Approximate values: calculated results with some random noise added.

Approximate r2SCAN puts the grain-boundary segregation free energy ΔG_seg for Br in Cu at 750 K at about -0.97 eV.
For a system consisting of the Au(Ru) alloy at 750 K, the approximate r2SCAN grain-boundary segregation free energy ΔG_seg is about 0.1 eV.
Entry for Ag in Pt at 500 K: approximate r2SCAN grain-boundary segregation free energy ΔG_seg = -0.12 eV.
The approximate r2SCAN value of the grain-boundary segregation free energy ΔG_seg for P in Ag at 550 K is about -0.5 eV.
This section concerns the Ni(Co) alloy at 400 K, whose grain-boundary segregation free energy ΔG_seg in approximate r2SCAN is -0.1 eV.
